a-SbTeSe (atomic ratio Sb:Te:Se = 11:37:52) by an ML model of a learned potential → ρ 5.15 g/cm^3